Estimates, from a fitted model

For each compound: ML-estimated coefficient of thermal expansion [10⁻⁶/K]; ML-estimated bulk modulus [gigapascals]; ML-estimated Debye temperature θ_D [kelvin]
RbH3SO5 (Cc, monoclinic) = 31.1, 21.2, 270
Ti2ReO = 8.1, 232, 395
KHo(SO4)2 = 17.5, 47.5, 356
Ba3N2 = 16.0, 36.7, 164
Er2Mo2O7 = 8.2, 171, 471
Ca3Ti4PdF24 = 4.8, 41.1, 351
FeAs4 = 11.2, 108, 429
SrMg3ZrSn3O12 = 8.5, 163, 545